Surrogate-model predictions

Fm-3m TaC(100) on I4/mmm ZrH2(101)
functional: ML-predicted r2SCAN+rVV10
W_sep: 1.94 J m-2

Co2MnGa (100)/RbLuS2 (0001)
functional: ML-predicted r2SCAN+rVV10
remark: this method failed a lab check: work of separation
W_sep: 0.4 J m-2

Y2BiO2 (001)/PtGeSe (010)
functional: ML-predicted r2SCAN+rVV10
remark: this method failed a lab check: work of separation
W_sep: 2.56 J m-2

ThNi2 (10-10)/Pt3Si (10-1)
functional: ML-predicted r2SCAN+rVV10
W_sep: 3.83 J m-2

Fm-3m K2O(111) on F-43m GaSb(111)A
functional: ML-predicted r2SCAN+rVV10
W_sep: 1.03 J m-2

P41212 SiO2(001) on Fm-3m KCl(100)
functional: ML-predicted r2SCAN+rVV10
W_sep: 0.79 J m-2

Fm-3m Cs2ZrCl6(100) on Ia-3 In2O3(100)
functional: ML-predicted r2SCAN+rVV10
W_sep: 0.44 J m-2

YOF (01-12)/WS2 (0001)
functional: ML-predicted r2SCAN+rVV10
W_sep: 0.33 J m-2

Pm-3m SrZrO3(110) on P-4m2 AlInAs2(112) [zincblende (110)]
functional: ML-predicted r2SCAN+rVV10
W_sep: 1.54 J m-2

P42/mnm Ti2N(111) on Pnma PtGe(011)
functional: ML-predicted r2SCAN+rVV10
W_sep: 3.22 J m-2

CoAl (110) on top of LiF (110) (rock salt type)
functional: ML-predicted r2SCAN+rVV10
remark: this method failed a lab check: a work of adhesion's change between two substrates
W_sep: 0.65 J m-2

I41/amd Mo2N(100) on Fm-3m Au(111)
functional: ML-predicted r2SCAN+rVV10
W_sep: 2.58 J m-2